crystal	symmetry	case	theory	result
Zr$_{6}$N$_{5}$(010) surface	C2/m	-	an ML model of the study of adsorption in HSE06 (starting from r2SCAN's structures)	HSE06 adsorption energy of H -0.75 eV
SrRu3O9	P21/m	(021) surface	ML-RPBE	ΔE$_{ads}$(H$_{2}$O) at the RPBE level -0.58 eV
In2CdO4	I41/amd	(001) surface	an ML model of the study of adsorption in HSE06 (starting from r2SCAN's structures)	HSE06 adsorption energy of H -0.53 eV
Y4Ta2C5	C2/m	(10-2) surface	ML-BEEF-vdW, on RPBE's structures	BEEF-vdW adsorption energy of CO -2.34 eV
MoS$_{4}$(021) surface	Cccm	-	ML-RPBE	E$_{ads}$(N) from RPBE 1.84 eV
TaFeNi$_{12}$P$_{6}$C$_{2}$(001) surface	Pmmm	-	ML-r²SCAN	adsorption energy E$_{ads}$ of H at the r2SCAN level -0.55 eV
Mg$_{2}$Zr$_{6}$N$_{9}$(001) surface	C2	-	ML-RPBE	ΔE$_{ads}$(OH) at the RPBE level -0.77 eV
YAuMg(101) surface	Pnma	-	ML-r²SCAN	adsorption energy E$_{ads}$ of H at the r2SCAN level -0.80 eV
Zr$_{3}$CoC$_{2}$(10$\bar{1}$0) surface	P6$_{3}$/mmc	-	ML-RPBE	E$_{ads}$(N) from RPBE -1.73 eV
Sc5InN5	P4/mmm	(001) surface	ML-r²SCAN	adsorption energy E$_{ads}$ of F at the r2SCAN level -1.03 eV
Fe$_{2}$Rh$_{5}$Ge(100) surface	Pbam	-	ML-RPBE	E$_{ads}$(C) from RPBE 1.82 eV
CsCuS$_{4}$(001) surface	P2$_{1}$2$_{1}$2$_{1}$	-	an ML model of the study of adsorption in HSE06+D4 (starting from r2SCAN's structures)	E$_{ads}$(O) from HSE06+D4 1.97 eV
ZrTiPt(011) surface	Imma	-	ML-r²SCAN	adsorption energy E$_{ads}$ of C at the r2SCAN level 0.65 eV
UCoIr5	P4/mmm	(001) surface	ML-RPBE	E$_{ads}$(O) from RPBE 0.15 eV
Y$_{3}$Pd$_{12}$Sb(001) surface	P4/mmm	-	ML-RPBE	ΔE$_{ads}$(CO) at the RPBE level -1.44 eV
CeMnCu	P4/nmm	(001) surface	ML-RPBE	E$_{ads}$(N) from RPBE -1.91 eV